# Neural-network predictions for known or invented materials (not first-principles results)

[ML-r2SCAN+rVV10 with HSE06 band edges] InGaZnO₄(112̄0)/Cu₂CdSnTe₄(001) stack: valence offset (film less substrate) = -2.11 eV
[ML-r2SCAN+rVV10] Al₁₁Se₁₆ (space group P4̄m2): bulk modulus = 47.6 GPa